These calculated values have been blurred a little, so none is exact

Calculations on the first-neighbour pair formed by Zn at a site normally held by Ga and Al occupying one Ga site in beta-Ga2O3 with approximate HSE06 yield a binding energy (positive if they attract) (Al_Ga(0) + Zn_Ga(+1) → Al_Ga–Zn_Ga(+1)) of 0.23 eV.

Calculations on La on Al's site next to interstitial O in α-Al2O3 with approximate HSE06 yield a ε(+2/+1) above the valence band maximum of 0.13 eV.

Calculations on a vacant Sb site next to a H interstitial in zinc-blende GaSb (F-43m) with approximate HSE06 (remark: v_Sb–H_i can rearrange into a lower defect; v_Sb can rearrange into a lower defect) yield a stabilization energy of the pair in v_Sb(+1) + H_i(+1) → v_Sb–H_i(+2) of 1.13 eV.

Calculations on the Sn-on-In substitution as a nearest neighbour of the Sn-on-In substitution in c-In2O3 with approximate HSE06 yield a fixed-charge binding energy for Sn_In(+1) + Sn_In(+1) → Sn_In–Sn_In(+2) of -0.48 eV.

Calculations on Be on B's site next to a vacancy of N in bulk hexagonal BN with approximate HSE06 yield a neutral-state association energy of 5.72 eV.

Calculations on N on O's site next to Ti on Hf's site in hafnon, HfSiO4 with approximate HSE06 yield a ε(0/-1) above the valence band maximum of 1.94 eV.

With approximate HSE06, we obtain for S at a site normally held by O in the first coordination shell of C on the O sublattice in baddeleyite-type HfO2 (remark: a level of C_O–S_O may be missing) a ε(0/-2) measured down from the conduction band edge of 1.54 eV.

With approximate HSE06, we obtain for a Pd_Si substitution in diamond cubic Si (Fd-3m) a transition level below conduction band (+2/+1) of 1.1 eV.

Calculations on O on P's site next to interstitial H in zinc-blende GaP (F-43m) with approximate HSE06 (remark: at or just beyond a band edge in HSE06) yield a ε(0/-2) referenced to the valence band edge of 2.53 eV.

With approximate HSE06, we obtain for the first-neighbour pair formed by Hf substituting for Si and C occupying one Si site in α-quartz SiO2 (remark: C_Si–Hf_Si can rearrange into a lower defect) a binding energy, neutral complex from neutral partners of 0.84 eV.

Calculations on one Li atom in place of a host Be atom paired with substitutional F on the O site at nearest-neighbour distance in wurtzite BeO with approximate HSE06 yield a binding energy (positive if they attract) (F_O(-1) + Li_Be(-1) → F_O–Li_Be(-2)) of -0.26 eV.

With approximate HSE06, we obtain for P occupying one Te site adjacent to Ag substituting for Cd in zinc-blende CdTe a thermodynamic charge transition level (-1/-2) from the valence band of 0.42 eV.

Calculations on the interstitial Ga atom in the +3 charge state in Sc2O3 (bixbyite) with approximate r2SCAN yield a migration enthalpy (in all three dimensions) of 1.71 eV.

Calculations on a N atom occupying an O site paired with Sr in place of one Hf atom in HfZrO4 (Pc) (an ordered alloy) with approximate HSE06 (remark: the host may rearrange around N_O–Sr_Hf(+6); N_O–Sr_Hf(+6) may not be converged; the host may rearrange around N_O–Sr_Hf(+3)) yield a transition level above valence band (+6/+3) of 0.76 eV.

Calculations on a complex of substitutional Mg on the Ti sublattice and an O vacancy in rutile TiO2 with approximate HSE06 (remark: sensitive to the host's soft mode) yield a 0/-1 level, VBM-referenced of 3.35 eV.

Calculations on Al on C's site next to B on C's site in C (Fd-3m) with approximate HSE06 yield a pair binding energy at total charge 0 of 2.44 eV.

Calculations on the Ca-on-Al substitution next to the Ge-on-Al substitution in wurtzite AlN (P63mc) with approximate HSE06 yield a binding energy, neutral complex from neutral partners of 5 eV.

With approximate HSE06, we obtain for the nearest-neighbour configuration of substitutional Cl on the S site and the Se_S substitutional defect in molybdenite (MoS2) (P63/mmc) a binding energy for E_F pinned at mid-gap of -0.16 eV.

With approximate HSE06, we obtain for a N_O substitution in rutile SnO2 (remark: N_O(+4) may not be converged; the host may rearrange around N_O(+4)) a +4/0 thermodynamic level (from VBM) of 0.91 eV.

With approximate HSE06, we obtain for the La_Zr-Si_Zr pair in monoclinic ZrO2 (remark: the host may rearrange around La_Zr–Si_Zr(+1)) a binding energy (positive if they attract) (La_Zr(0) + Si_Zr(+1) → La_Zr–Si_Zr(+1)) of 0.67 eV.

Calculations on Si on Al's site next to interstitial H in rhombohedral LaAlO3 with approximate HSE06 yield a binding energy of the pair in charge state 0 of 0.7 eV.

Calculations on B on Si's site next to Cl on C's site in 4H-SiC (P63mc) with approximate HSE06 yield a ε(+2/+1) referenced to the valence band edge of 1.51 eV.

With approximate r2SCAN, we obtain for Ga migration by the interstitial mechanism in Cu2O (Pn-3m) (cuprite, charge +1) an energy barrier for diffusion (excluding formation) (in all three dimensions) of 0.86 eV.

Calculations on Al at a Ga site paired with Si replacing a Ga atom in wurtzite GaN with approximate HSE06 yield a neutral complex dissociation energy of 0.42 eV.

With approximate r2SCAN, we obtain for migration of interstitial Fe in Ge (Fd-3m) (diamond-cubic, charge +1, unpaired electrons: 3) (remark: The search reached its limit of time before it had tried every likely hop, so a lower path is likelier than usual) a rate-limiting migration barrier (in all three dimensions) of 0.56 eV.

With approximate HSE06, we obtain for Si on Ga's site next to Sn on In's site in CuAu-I ordered InGaAs2 (an ordered alloy) a fixed-charge binding energy for Si_Ga(+1) + Sn_In(+1) → Si_Ga–Sn_In(+2) of -0.22 eV.

Calculations on vacancy-mediated Zr_Co (V_Co partner) in CoSi2 (fluorite-type) with approximate r2SCAN yield an activation energy for migration (in all three dimensions) of 1.76 eV.

Calculations on the P-on-In substitution next to P occupying one In site in zinc-blende InP with approximate HSE06 yield an association energy for P_In(0) + P_In(0) + 2 e⁻ → P_In–P_In(-2) of 0.93 eV.

Calculations on Co on interstitial sites [0] in La2O3 (hexagonal, unpaired electrons: 1) with approximate r2SCAN yield a long-range migration barrier (within the (0 0 1) plane) of 1 eV.

With approximate HSE06, we obtain for a complex of B substituting for Ge and a F_i interstitial in zinc-blende SiGe (an ordered alloy) (remark: B_Ge–F_i(0) can rearrange into a lower defect; B_Ge–F_i can rearrange into a lower defect) an energy of the 0/-2 transition above the valence band top of 0.81 eV.

With approximate HSE06, we obtain for a Zn_Ga substitution paired with an extra, interstitial hydrogen atom in InGaZnO4 (P2/m) (an ordered alloy) a E(+1/0) − E_VBM of -0.09 eV.

With approximate r2SCAN, we obtain for Au_Ir + V_Ir complex in Ir (Fm-3m) (fcc) a migration barrier (in all three dimensions) of 2.69 eV.